Estimates, from a fitted model

Columns: ML-estimated bandgap [electron-volts]; ML-estimated elastic modulus [GPa]; ML-estimated bulk modulus B [GPa]
PbYO₂I = 3.27, 59, 47
thallium tin telluride Tl₄SnTe₄ = 0.61, 23.1, 19
LiMnAsS₄ = 2.00, 38.5, 32
Sr₃Si₀.₉₉Ti₀.₀₁NiO₆ = 3.62, 136, 110
K₃Ce₆Ag₃Sn₂Se₁₄ = 1.39, 53, 42
RbAl5Cd4S12 = 3.32, 47.5, 36
Sm₃B(SeO)₃ = 2.00, 83, 75
As₁.₉₅Ge₀.₀₅S₃ (P2₁/c, monoclinic) = 2.42, 27.4, 14
Sn₃V₂SbS₁₁ = 1.20, 47.0, 31
magnesium silver tin sulfide MgAg₂SnS₄ = 2.17, 43.2, 51
KAuSe₂O₈ = 2.53, 39.8, 27
zinc manganese selenide Zn₀.₉Mn₀.₁Se = 2.76, 68, 64
barium rhenium aluminum hydride BaRe₀.₉₄Al₀.₀₆H₉ = 3.49, 38.5, 24
potassium mercury selenide K₂Hg₃Se₄ (Ibam, orthorhombic) = 1.91, 29.5, 24
CsCdSbSe₃ (Cmcm, orthorhombic) = 1.84, 25.6, 18
Cu₁.₈₅Zn₀.₂₆₄Hg₀.₃₉₆Mg₀.₄₄SnS₄.₁ = 1.21, 66, 68
Al₀.₄Sc₀.₆SF = 3.28, 109, 75
Eu₁₀S₁₄O = 1.65, 80, 78
CsPbI₁.₅₅Cl₁.₄₅ = 2.16, 19.5, 16
Sc₃NbS₃O₄ = 1.91, 143, 120
magnesium niobium telluride MgNbTe₂ = 0.54, 88, 64
K₃Be₂Ge₅Sb₇ = 0.80, 39.1, 30
Li₂Cu₂SeS₃ (C2, monoclinic) = 1.21, 51, 49
cadmium arsenide CdAs₄ = 0.71, 58, 49